Neural-network predictions for materials that may not exist (not first-principles results).

When Tm₂PtGeO₆ (Cmmm) is calculated with ML-DFT (r2SCAN), the elastic shear modulus is 85 GPa. When Si₀.₈₄₃₇₅Sn₀.₁₅₆₂₅/Si, coherently strained to (001)-oriented Ge is calculated with ML-HSE06 + SOC (remark: this method failed a lab check), the VBO (first layer − the second layer) is 0.14 eV. When CuBMo4S8 (F-43m) is calculated with ML-DFT (r2SCAN), the incompressibility is 119 GPa. We ran ML-DFT (r2SCAN) on the (001) face of CoFe₂Si (P4/nmm) and found that its fluorine adsorption energy calculated with the r²SCAN functional is -1.07 eV. We ran ML-DFT (r2SCAN) on AgCaIr₂ (I4/mmm) and found that its incompressibility is 136 GPa. We ran an ML model of a dielectric-dependent hybrid + SOC on AgNbO₃/SrZrO₃, coherently strained to (001)-oriented AgTaO₃ (remark: this method failed a lab check) and found that its CBO (second layer − the first layer) is 2.44 eV. When Zr3In on ZnTe(001) is calculated with ML-DFT (r2SCAN), the interfacial energy γ is 0.06 J m-2. We ran ML-r2SCAN+rVV10 on Tc₃TeCl₈ (R3m) (at 300 kelvin) and found that its lattice thermal conductivity κl in the absence of isotopic disorder is 1.93 W/(m·K). We ran ML-r2SCAN with hybrid band edges on the Ga₀.₆Si₀.₄O₁.₂₄N₀.₃₁/WSe₂ monolayer heterojunction (remark: a learned potential made the glass; this method failed a lab check) and found that its conduction band offset (CBO, the insulator relative to the semiconductor) is 0.16 eV. We ran ML-r2SCAN and HSE06 on MnLiAs (P4/nmm) and found that its high-frequency relative permittivity is 8.4. When tantalum(II) oxide (TaO) (Pm-3m) is calculated with ML-DFT (r2SCAN), the electron-phonon resistivity at 300 K is 19.6 μΩ-cm. We ran ML-DFT (r2SCAN) on the (100) surface of Mg3ZnO4 (P213) and found that its specific surface energy is 1.30 J m-2. We ran ML-DFT (r2SCAN) on Zr₆B₂CSn₃ (C2/m) and found that its estimated E_gap is 0.00 eV. We ran ML-hybrid DFT (HSE06) on InCe₃Rb₄Se₈ (R-3m) and found that its estimated E_gap is 0.92 eV. When amorphous S75Mg25 oxide is calculated with ML-DFT (r2SCAN) (remark: a learned potential made the glass), the formation energy is -2.27 eV/atom. We ran ML-r2SCAN+rVV10 on LiNaTe (P4/nmm) and found that its effective mass of a hole (m*h) is 0.92 m0. We ran ML-DFT (r2SCAN) on BeYNaF₆ (P2₁/m) and found that its elastic shear modulus is 33.4 GPa. When the (101) surface of AgFeS2 (I-42d) (from the bulk band edges) is calculated with ML-DFT (r2SCAN), the ionization potential (IP) is 6.34 eV. We ran ML-DFT (r2SCAN) on a neutral Al vacancy in Co2Al9 (P21/c) (Al-rich) and found that its ΔEf is 1.59 eV. When amorphous Si62La38 oxynitride with 21% N is calculated with an ML model of a learned potential, the dens. is 4.25 g cm⁻³. When molybdenum monocarbide (MoC) (P6₃/mmc) is calculated with ML-DFT (r2SCAN), the electron-phonon resistivity at 300 K is 10.5 μΩ-cm. When InAuF₆ (R-3) is calculated with ML-DFT (r2SCAN), the elastic shear modulus is 18.5 GPa. When CoSb on amorphous SiO2 is calculated with ML-DFT (r2SCAN) (remark: a learned potential made the glass; this method failed a lab check), the effective gate work function φm,eff is 4.58 eV. We ran ML-r2SCAN+U and HSE06 on Ca2LaMoO6 (P21/c) and found that its low-frequency dielectric constant is 34.9.